Task: estimate the ML-DFT (r2SCAN) result for the (110) surface of Fe3Ge (space group Fm-3m).
Answer: surface energy per unit area 1.71 J/m²

Q: What does ML-r²SCAN+rVV10 give for a (11-20) slab of InLa4BiSb4 (indium lanthanum bismuth antimonide) (space group #160)?
A: The surface energy per unit area is 0.90 J/m².

Q: What does ML-r²SCAN+rVV10 give for a (0001)-oriented intermetallic Mn3Zn2Sn4 surface (space group #194)?
A: The surface energy per unit area is 0.90 J/m².

Q: What does ML-DFT (r2SCAN) give for a (10-10)-oriented V2Nb4B2C5 surface (space group #187)?
A: The surface energy per unit area is 2.47 J/m².

Task: estimate the ML-DFT (r2SCAN) result for a (110) slab of HoH (holmium hydride) (space group #225).
Answer: surface energy per unit area 1.21 J/m²

Task: estimate the ML-DFT (r2SCAN) result for a (114)-oriented Sr8Sb4OF2 surface (space group #139).
Answer: surface energy per unit area 0.66 J/m²

Task: estimate the ML-DFT (r2SCAN) result for a (010) slab of Cs3BiTe4 (cesium bismuth telluride) (space group #13).
Answer: surface energy per unit area 0.12 J/m²

Q: What does ML-DFT (r2SCAN) give for a (110) slab of Rh8Au5B4 (rhodium gold boride) (space group #65)?
A: The surface energy per unit area is 1.57 J/m².

Q: What does ML-DFT (r2SCAN) give for the (311) surface of Cs2NaYI6 (space group Fm-3m)?
A: The surface energy per unit area is 0.16 J/m².

Q: What does ML-r²SCAN+rVV10 give for a (01-11)-oriented Re3Ni18Sb4Au5 surface (space group #164)?
A: The surface energy per unit area is 1.59 J/m².

Task: estimate the ML-DFT (PBEsol) result for a (10-11) slab of Ti10Hf3Sb3 (titanium hafnium antimonide) (space group #160).
Answer: surface energy per unit area 1.77 J/m²

Q: What does ML-DFT (r2SCAN) give for the (103) surface of BeSiAs2 (space group I-42d)?
A: The surface energy per unit area is 1.15 J/m².

Task: estimate the ML-r²SCAN+rVV10 result for the (01-12) surface of Cu2ZrI6 (space group P-3).
Answer: surface energy per unit area 0.17 J/m²

Q: What does ML-DFT (r2SCAN) give for a (120)-oriented Cu2ZnSnSeS3 surface (space group #31)?
A: The surface energy per unit area is 0.40 J/m².

Task: estimate the ML-DFT (r2SCAN) result for a (011)-oriented intermetallic YGa2 surface (space group #65).
Answer: surface energy per unit area 1.14 J/m²

Q: What does ML-r²SCAN+rVV10 give for a (01-15)-oriented intermetallic La3Au2Bi2 surface (space group #148)?
A: The surface energy per unit area is 0.89 J/m².